Estimated by a model fitted to DFT

HfZrO4 in Pc, Na on Zr's site next to Zn on Hf's site, an ordered alloy
functional: ML-predicted hybrid DFT (HSE06)
binding energy (positive if they attract) (Fermi level at the conduction band's bottom): -0.82 eV